Output of a DFT surrogate (not first-principles results)

We ran ML-r²SCAN on ordered RhSn0.25Ge0.75 in Pm, no. 6 and found that its imaginary part of the interband dielectric function at 1.5 eV is 17.
When MoMg4Pt3 in I4/mmm, no. 139 is calculated with ML-r²SCAN, the imaginary part of the interband dielectric function at 1.5 eV is 29.
We ran ML-r²SCAN on CaOs4Ga2 in P42/mnm, no. 136 and found that its imaginary part of the interband dielectric function at 1.5 eV is 25.
When Mg3In2Se2 in R-3m is calculated with ML-r²SCAN, the imaginary part of the interband dielectric function at 1.5 eV is 13.
We ran ML-r²SCAN on Sr2Al4SbAs3 in P-4m2, no. 115 and found that its imaginary part of the interband dielectric function at 1.5 eV is 7.
When YTa9CrB10 in Amm2, no. 38 is calculated with ML-r²SCAN, the imaginary part of the interband dielectric function at 1.5 eV is 27.
We ran ML-r²SCAN on Ca3RhN4 in C2/m and found that its imaginary part of the interband dielectric function at 1.5 eV is 11.
When Co2P3 in R3m, no. 160 is calculated with ML-r²SCAN, the imaginary part of the interband dielectric function at 1.5 eV is 16.
When Ca8Mn8AlNi8Sn7 in P6/mmm, no. 191 is calculated with ML-r²SCAN, the imaginary part of the interband dielectric function at 1.5 eV is 20.
When La3W2Si2N3 in I4/mmm, no. 139 is calculated with ML-r²SCAN, the imaginary part of the interband dielectric function at 1.5 eV is 13.
When Mg3InNi6Pd2 in R-3m, no. 166 is calculated with ML-r²SCAN, the imaginary part of the interband dielectric function at 1.5 eV is 24.
We ran ML-r²SCAN on Mg3AlGa in Pmmn and found that its imaginary part of the interband dielectric function at 1.5 eV is 46.
We ran ML-r2SCAN+U on Ba2EuMnO6 in Fm-3m and found that its imaginary part of the interband dielectric function at 1.5 eV is 0.8.
We ran ML-r²SCAN on Y6W3TeSe2 in C2/m, no. 12 and found that its imaginary part of the interband dielectric function at 1.5 eV is 14.
When ordered In0.5Ga0.5 in P21/m, no. 11 is calculated with ML-r²SCAN, the imaginary part of the interband dielectric function at 1.5 eV is 41.
When V4Ga11Pt11 in Pmn21 is calculated with ML-r²SCAN, the imaginary part of the interband dielectric function at 1.5 eV is 28.
We ran ML-r²SCAN on Mg4Cu2Pd2O9 in R3m, no. 160 and found that its imaginary part of the interband dielectric function at 1.5 eV is 4.3.
We ran ML-r²SCAN on CuAlSn2 in P4/mmm, no. 123 and found that its imaginary part of the interband dielectric function at 1.5 eV is 38.
We ran ML-r²SCAN on V5Cd3 in C2/m, no. 12 and found that its imaginary part of the interband dielectric function at 1.5 eV is 32.
We ran ML-r2SCAN+rVV10 on Ac8As4P3S in R-3m, no. 166 and found that its imaginary part of the interband dielectric function at 1.5 eV is 1.1.
When ZrVHg in Amm2 is calculated with ML-r²SCAN, the imaginary part of the interband dielectric function at 1.5 eV is 30.
We ran ML-r²SCAN on AuSn5Ge in Pm, no. 6 and found that its imaginary part of the interband dielectric function at 1.5 eV is 43.
When OCo3Ir4 in I4/mmm, no. 139 is calculated with ML-r²SCAN, the imaginary part of the interband dielectric function at 1.5 eV is 47.
When CaRhIn11 in C2/m, no. 12 is calculated with ML-r²SCAN, the imaginary part of the interband dielectric function at 1.5 eV is 41.
When CaCu2PdNi4 in R-3m, no. 166 is calculated with ML-r²SCAN, the imaginary part of the interband dielectric function at 1.5 eV is 24.
When Zr8V6P4N5O3 in Amm2, no. 38 is calculated with ML-r²SCAN, the imaginary part of the interband dielectric function at 1.5 eV is 25.
We ran ML-r2SCAN+rVV10 on Fe2Co4Si6Te12Ir3 in I-43m, no. 217 and found that its imaginary part of the interband dielectric function at 1.5 eV is 13.
When Sr3Ni2P4 in C2/m, no. 12 is calculated with ML-r²SCAN, the imaginary part of the interband dielectric function at 1.5 eV is 9.
When NiAu3Zn2 in Cmmm is calculated with ML-r²SCAN, the imaginary part of the interband dielectric function at 1.5 eV is 21.
When La6Ti2MoRu14 in P3m1, no. 156 is calculated with ML-r²SCAN, the imaginary part of the interband dielectric function at 1.5 eV is 43.
When Ba3YCa2 in P4/mmm, no. 123 is calculated with ML-r²SCAN, the imaginary part of the interband dielectric function at 1.5 eV is 13.
When Sr4Y4In3Ga20Ir6 in I-4m2, no. 119 is calculated with ML-r²SCAN, the imaginary part of the interband dielectric function at 1.5 eV is 23.